Estimated by a model fitted to DFT

[surrogate HSE06 hybrid DFT] wurtzite gallium mononitride, Hf_Ga–Fᵢ center: complex binding energy for E_F at the VBM (> 0 is attractive) = 0.01 eV
[estimated HSE06 hybrid DFT] romarchite (tin(II) oxide), Be_Sn–Y_Sn center: complex binding energy for neutral pair from neutral constituents (> 0 is attractive) = 0.64 eV
[surrogate HSE06 hybrid DFT] molybdenite (moly disulfide) (P6₃/mmc), C_Mo–Zn_Mo center: complex binding energy for (C_Mo-Zn_Mo)²⁻ from C_Mo⁻ + Zn_Mo⁻ (> 0 is attractive) = 0.68 eV
[ML-HSE06 hybrid DFT] diamond cubic elemental silicon, Fᵢ–Liᵢ center: complex binding energy for neutral pair from neutral constituents (> 0 is attractive) = 1.57 eV
[surrogate HSE06 hybrid DFT] monoclinic HfO2 (P21/c), Ni on Hf's site next to P on Hf's site: complex binding energy for (Ni_Hf-P_Hf)⁻ from Ni_Hf²⁻ + P_Hf⁺ (> 0 is attractive) = 0.96 eV
[ML-predicted HSE06 hybrid DFT] rutile titanium(IV) oxide (P4₂/mnm), Ga_Ti–Sn_Ti center: complex binding energy for (Ga_Ti-Sn_Ti)⁻ from Ga_Ti⁻ + Sn_Ti⁰ (> 0 is attractive) = -0.05 eV
[surrogate HSE06 hybrid DFT] baddeleyite (zirconium(IV) oxide), Ti_Zr–Ti_Zr center: complex binding energy for (Ti_Zr-Ti_Zr)²⁺ from Ti_Zr⁺ + Ti_Zr⁺ (> 0 is attractive) = 0.03 eV
[ML-HSE06 hybrid DFT] beta-trisilicon tetranitride (P6₃/m), Ti_Si–Cᵢ center: complex binding energy for (Ti_Si-Cᵢ)²⁻ from Ti_Si⁻ + Cᵢ⁻ (> 0 is attractive) = 1.1 eV
[ML-HSE06 hybrid DFT] indium gallium zinc oxide (P2/m), Ca_Zn–V_Ga center, an ordered alloy: complex binding energy for E_F at the VBM (> 0 is attractive) = 1.33 eV
[estimated HSE06 hybrid DFT] diamond-cubic germanium, Liᵢ–Oᵢ center: complex binding energy for neutral pair from neutral constituents (> 0 is attractive) = 0.38 eV
[surrogate HSE06 hybrid DFT] alpha-quartz GeO2 (P3121), Nb on Ge's site next to P on Ge's site: complex binding energy for (Nb_Ge-P_Ge)⁰ from Nb_Ge⁰ + P_Ge⁺ + e⁻ (> 0 is attractive) = 1.22 eV
[ML-HSE06 hybrid DFT] θ-Al2O3 (C2/m), Cu on Al's site next to Si on Al's site: complex binding energy for E_F at midgap (> 0 is attractive) = 0.75 eV
[ML-predicted HSE06 hybrid DFT] wurtzite aluminium nitride, Nb_Al–O_N center: complex binding energy for (Nb_Al-O_N)⁺ from Nb_Al⁰ + O_N⁺ (> 0 is attractive) = 0.44 eV
[surrogate HSE06 hybrid DFT] sinoite (disilicon dinitride oxide), Ga_Si–S_N center: complex binding energy for E_F at the CBM (> 0 is attractive) = -0.22 eV
[ML-predicted HSE06 hybrid DFT] 2H-tungsten(IV) sulfide (P6₃/mmc), Zn_W–Liᵢ center: complex binding energy for E_F at the VBM (> 0 is attractive) = 0.46 eV
[estimated HSE06 hybrid DFT] zincblende indium monophosphide, Cd_In–F_P center: complex binding energy for E_F at the CBM (> 0 is attractive) = 0.46 eV